Estimated by a model fitted to DFT

A Co–Si defect pair (Co_i–Si_Hf) in baddeleyite-type HfO2 was studied in surrogate DFT-HSE06 (remark: shallow levels aren't counted), where its trap level Et − Ev (2+/1+) equals 2.79 eV.

Within estimated DFT-HSE06, a Li–Ga defect pair (LiAl–GaAl) in corundum (Al2O3) (remark: shallow levels aren't counted) is found to have a trap level Et − Ev (1+/0) of 0.76 eV.

Within surrogate DFT-HSE06, Na on B's site next to S on N's site in BN in F-43m (remark: shallow levels aren't counted) is found to have a trap level Et − Ev (1+/0) of 1.15 eV.

A Si–Fe defect pair (SiO–FeGa) in beta-Ga2O3 in C2/m, no. 12 was studied in ML-DFT-HSE06 (remark: shallow levels aren't counted), where its trap level Et − Ev (1+/0) equals 2.63 eV.

Diffusion of Zr-site Fe via Zr vacancies in monoclinic O2Zr (q=-5) was studied in ML-DFT-r2SCAN, where its migration barrier equals 2.18 eV.

Within ML-DFT-HSE06, W_i migration in zinc-blende SZn (q=+6) is found to have a migration barrier of 2.05 eV.

Within ML-DFT-HSE06, a Ni–B defect pair (NiMg–BMg) in rock-salt MgO (remark: shallow levels aren't counted) is found to have a trap level Et − Ev (1-/2-) of 6.31 eV.

Hf_i migration in β-N4Si3 (q=+4) was studied in estimated DFT-r2SCAN, where its migration barrier equals 0.65 eV.